Estimated by a model fitted to DFT

formula & functional & remark & ideal work of separation [J m-2] \\
\hline
NbAu$_2$ (11-20) [P6/mmm] with a Ti$_2$C (100) [Fd-3m] overlayer & ML-estimated r²SCAN+rVV10 & - & 3.39 \\
Pnma ZrPtGe(100) on Fd-3m ZrMo2(100) & ML-estimated r²SCAN+rVV10 & - & 4.05 \\
I4/mcm Zr2Ni(110) on Pm-3m VRh3(110) & ML-estimated r²SCAN+rVV10 & - & 5.45 \\
SiO$_2$ (100) [P4$_1$2$_1$2] with a Hf (0001) [P6$_3$/mmc] overlayer & ML-estimated r²SCAN+rVV10 & this method failed a lab check: work of separation & 3.18 \\
InF$_3$ (01-12) [R-3c] with a WSe$_2$ (0001) [P6$_3$/mmc] overlayer & ML-estimated r²SCAN+rVV10 & - & 0.29 \\
SrTiO$_3$ (100) [Pm-3m] with a NdHg (111) [Pm-3m] overlayer & ML-estimated r²SCAN+rVV10 & this method failed a lab check: work of separation & 1.89 \\
Cmcm ZrGe2(010) on Pnma Ba3GeO(010) & ML-estimated r²SCAN+rVV10 & this method failed a lab check: work of separation & 1.2 \\
LaP (100) [Fm-3m] with a TaNi$_3$ (010) [Pmmn] overlayer & ML-estimated r²SCAN+rVV10 & this method failed a lab check: work of separation & 3.4 \\
I4/mcm CoSn2(101) on F-43m CdSe(110) & ML-estimated r²SCAN+rVV10 & this method failed a lab check: work of separation & 0.56 \\
I4/m Nb5Se4(110) on P2/c ScNbO4(010) & ML-estimated r²SCAN+rVV10 & this method failed a lab check: work of separation & 0.93 \\
ZrO$_2$ (111) [Fm-3m] with a HfW$_2$ (111) [Fd-3m] overlayer & ML-estimated r²SCAN+rVV10 & this method failed a lab check: work of separation & 2.36 \\
GeO$_2$ (10-11) [P3$_1$21] with an In$_6$S$_7$ (001) [P2$_1$/m] overlayer & ML-estimated r²SCAN+rVV10 & - & 0.89 \\
Ca (111) deposited on B-terminated VB$_2$ (0001) & ML-estimated r²SCAN+rVV10 & this method has passed no lab check, and failed one on pairs that react & 3.28 \\
Pm-3m K3AuO(110) on Pm-3m ScF3(110) & ML-estimated r²SCAN+rVV10 & - & 0.5 \\
PtS (101) [P4$_2$/mmc] with a BeO (10-10) [P6$_3$mc] overlayer & ML-estimated r²SCAN+rVV10 & - & 0.38 \\
GdScO$_3$ (110) [Pnma] with a Sr$_3$V$_2$O$_8$ (0001) [R-3m] overlayer & ML-estimated r²SCAN+rVV10 & - & 1.36 \\
I4/mmm TiGa3(001) on F-43m YPtSb(110) & ML-estimated r²SCAN+rVV10 & this method failed a lab check: work of separation & 2.15 \\
HfGeO$_4$ (103) [I4$_1$/a] with a Cu (111) [Fm-3m] overlayer & ML-estimated r²SCAN+rVV10 & this method failed a lab check: work of separation & 1.43 \\
Fm-3m Cs2PtCl6(110) on Fm-3m K2PtCl6(110) & ML-estimated r²SCAN+rVV10 & - & 0.3 \\